Properties predicted by machine learning for possibly hypothetical materials (not calculations)

We ran ML-r2SCAN with HSE06's shift on amorphous Si86Ca14 oxynitride with 36% N (remark: a learned potential made the glass; this method failed a lab check) and found that its estimated Tauc bandgap E_g is 5.38 eV.

When substitutional potassium on the barium site (K_Ba) in BaAu₂SnS₄ (C222₁) (at the chemical potential limit most favorable to the defect) is calculated with ML-r2SCAN+rVV10 with HSE06 band edges (remark: further charges may be stable), the formation energy ΔE_f with the Fermi level at the center of the bandgap is -0.13 eV.

When amorphous Sn60In25Hf9Al6 oxide is calculated with ML-DFT (r2SCAN) (remark: a learned potential made the glass), the DC dielectric constant is 15.2.

When InBi₄ (C2/m) is calculated with ML-DFT (r2SCAN), the estimated energy gap is 0.00 eV.

When BaSiN₂(010) (Cmce) with a Ti₅Si₃(10-10) (P6₃/mcm) overlayer is calculated with ML-r2SCAN+rVV10 with HSE06 band edges (remark: this method failed a lab check), the electron injection barrier is 1.75 eV.

When Ga on Si's site in Ba2Si3O8 (P21/c) (in the growth that favours it most) is calculated with ML-r2SCAN with HSE06 band edges (remark: further charges may be stable), the formation energy ΔE_f with the Fermi level at the center of the bandgap is 0.56 eV.

We ran ML-HSE06 with spin–orbit coupling on the SiGe (Ge fraction 0.375)/SiGe (Ge fraction 0.875) interface, pseudomorphic on Ge(110) (remark: this method failed a lab check) and found that its CBO (Si₀.₁₂₅Ge₀.₈₇₅ − Si₀.₆₂₅Ge₀.₃₇₅) is 0.22 eV.

We ran ML-r2SCAN and r2SCAN+rVV10 on CsNdS₂ (P6₃/mmc) and found that its low-frequency dielectric constant is 12.0.

When the β-(Al₀.₇₅Ga₀.₂₅)₂O₃/β-(Al₀.₆₂₅Ga₀.₃₇₅)₂O₃ interface, pseudomorphic on β-AlGaO₃(001) is calculated with an ML model of a dielectric-dependent hybrid with spin–orbit coupling (remark: this method failed a lab check), the VBO (β-Al₁.₅Ga₀.₅O₃ − β-Al₁.₂₅Ga₀.₇₅O₃) is -0.09 eV.

When LuCoO₃ (Imma) is calculated with ML-DFT (r2SCAN), the m_e* is 1.13 m0.

We ran ML-DFT (r2SCAN) on SrY₂O₄ (Fd-3m) and found that its K_0 is 118 GPa.

We ran ML-DFT (r2SCAN) on Y₂Zn₂InPt₂(0001) (P-31c) and found that its surface formation energy is 1.17 J/m2.